Machine-learning estimates, not calculations

With ML-HSE06, we obtain for an empty Si lattice site with Sn at a site normally held by Si as its nearest neighbour in α-quartz SiO2 (remark: shallow levels aren't counted) a thermodynamic 0/-1 level above the valence band of 3.19 eV.

With estimated HSE06, we obtain for Na on Ga's site next to a vacancy of In in InGaZnO4 in P2/m (an ordered alloy) (remark: shallow levels aren't counted) a thermodynamic +1/0 level above the valence band of 0.35 eV.

Calculations on Na on W's site next to Nb on W's site in 2H-WSe2 with ML-HSE06 (remark: shallow levels aren't counted) yield a transition level for -2/-3 relative to the VBM of 1.22 eV.

With ML-estimated HSE06, we obtain for the O_N-Fe_i complex in c-BN (remark: shallow levels aren't counted) a +2/+1 ionization level above the VBM of 2.59 eV.

With surrogate HSE06, we obtain for the F_i defect and Mg occupying one Si site side by side in 4H-SiC (remark: shallow levels aren't counted) a ε(-1/-3) − E_V of 2.28 eV.

Calculations on the Na_i defect immediately neighbouring Ba substituting for Hf in monoclinic HfO2 with ML-HSE06 (remark: shallow levels aren't counted) yield a +1/-1 charge-state transition energy above the VBM of 1.39 eV.

Calculations on the V_Ga defect paired with interstitial Li at nearest-neighbour distance in wurtzite GaN in P63mc with ML-predicted HSE06 (remark: shallow levels aren't counted) yield a thermodynamic charge transition level (-1/-2) from the valence band of 1.47 eV.

With ML-estimated HSE06, we obtain for substitutional I on the O sublattice beside Ge substituting for Mg in periclase (MgO) (remark: shallow levels aren't counted) a -1/-3 charge-state transition energy above the VBM of 6.48 eV.

Calculations on a complex of a Hf atom occupying an In site and an extra, interstitial Cu atom in bixbyite In2O3 with estimated HSE06 (remark: shallow levels aren't counted) yield a +3/+2 ionization level above the VBM of 1.02 eV.

With surrogate HSE06, we obtain for a vacancy of Al next to interstitial N in wurtzite AlN (remark: shallow levels aren't counted) a transition level above valence band (0/-1) of 2.89 eV.

With surrogate HSE06, we obtain for one K atom in place of a host Si atom in the first coordination shell of a vacant Si site in beta-Si3N4 (remark: shallow levels aren't counted) a transition level above valence band (+2/+1) of 0.01 eV.

With estimated HSE06, we obtain for the first-neighbour pair formed by Ge at a site normally held by Sc and N occupying one O site in bixbyite Sc2O3 (remark: shallow levels aren't counted) a location of ε(0/-2) above the valence band edge of 4.48 eV.

Calculations on the Mn_Al-V_Al complex in α-Al2O3 with estimated HSE06 (remark: shallow levels aren't counted) yield a transition level for +3/+2 relative to the VBM of 0.17 eV.

With ML-predicted HSE06, we obtain for a complex of nitrogen on the silicon site and interstitial oxygen in zinc-blende SiGe (an ordered alloy) (remark: shallow levels aren't counted) a +1/0 ionization level above the VBM of 0.35 eV.

With ML-predicted HSE06, we obtain for Zr on the Zn sublattice as a nearest neighbour of interstitial Zn in zinc-blende ZnTe (remark: shallow levels aren't counted) a thermodynamic charge transition level (+4/+2) from the valence band of 0.37 eV.

Calculations on substitutional Sr on the Ti sublattice beside Hf substituting for Ti in rutile TiO2 in P42/mnm with ML-estimated HSE06 (remark: shallow levels aren't counted) yield a E(0/-2) − E_VBM of 0.71 eV.

With surrogate HSE06, we obtain for Be on Ge's site next to Mg on Ge's site in quartz-type GeO2 (remark: shallow levels aren't counted) a +2/+1 level, VBM-referenced of 0.5 eV.

Calculations on the C-on-N substitution in the first coordination shell of a single Zr atom replacing Si in orthorhombic Si2N2O with ML-estimated HSE06 (remark: shallow levels aren't counted) yield a (+2/+1) level measured from the valence band maximum of 0.07 eV.

With surrogate HSE06, we obtain for a Br_Se substitution paired with substitutional Y on the Zn sublattice in zinc-blende ZnSe (remark: shallow levels aren't counted) a +2/0 thermodynamic level (from VBM) of 2.25 eV.

With ML-estimated HSE06, we obtain for Se in place of one S atom next to substitutional Si on the S sublattice in molybdenite (MoS2) in P63/mmc (remark: shallow levels aren't counted) a ε(-1/-2) above the valence band maximum of 1.29 eV.

With surrogate HSE06, we obtain for In substituting for Zr adjacent to Mg substituting for Zr in monoclinic ZrO2 (remark: shallow levels aren't counted) a position of the +2/+1 level above the VBM of 0.27 eV.

Calculations on interstitial Cu next to interstitial Fe in HfZrO4 in Pc (an ordered alloy) with estimated HSE06 (remark: shallow levels aren't counted) yield a transition level above valence band (+5/+4) of 1.5 eV.

With ML-estimated HSE06, we obtain for the Ta_Zn-Li_i pair in wurtzite ZnO (remark: shallow levels aren't counted) a E(+3/+2) − E_VBM of 1.72 eV.